Predictions of a model fitted to DFT:

Q: What does ML-HSE06 with spin–orbit coupling give for the junction between InAs₁₋ₓPₓ (x = 0.25) and AlₓGa₁₋ₓSb (x = 0.1875), (001) orientation, at the in-plane lattice constant of In₀.₁₂₅Ga₀.₈₇₅Sb (remark: this method failed a lab check)?
A: The electron barrier from the first layer into the second is 0.87 eV.

Task: estimate the ML-HSE06 with spin–orbit coupling result for the junction between Cd₀.₈₁₂₅Mg₀.₁₈₇₅S₀.₃₇₅Se₀.₆₂₅ and Hg₀.₅Cd₀.₅Se₀.₆₂₅Te₀.₃₇₅, (110) orientation, at the in-plane lattice constant of ZnTe (remark: this method failed a lab check).
Answer: electron barrier from the first layer into the second -0.50 eV